Task: estimate the ML-r²SCAN result for Sc2IrCo (Fm-3m).
Answer: reflectance (633 nm) 51.6 %

Task: estimate the ML-r²SCAN result for LiCoGe2 (Cmcm).
Answer: reflectance (633 nm) 47.4 %

Task: estimate the ML-r²SCAN result for B2 MgTb.
Answer: reflectance (633 nm) 55.9 %

Q: What does ML-r²SCAN give for tetragonal IrPd₂Zn (P4/mmm)?
A: The reflectance (633 nm) is 68.4 %.

Task: estimate the ML-r²SCAN result for orthorhombic Ge₃Sc₃SnTi (Amm2).
Answer: reflectance (633 nm) 50.7 %

Task: estimate the ML-r²SCAN result for BaGa11 (I41/amd).
Answer: reflectance (633 nm) 79.8 %

Q: What does ML-r²SCAN give for tetragonal Ge₂InLa₂ (P4/mbm)?
A: The reflectance (633 nm) is 54.7 %.

Q: What does ML-r²SCAN give for orthorhombic BaF₃Mg₄Ti₁₂Zn₂₀ (Pmm2)?
A: The reflectance (633 nm) is 54.6 %.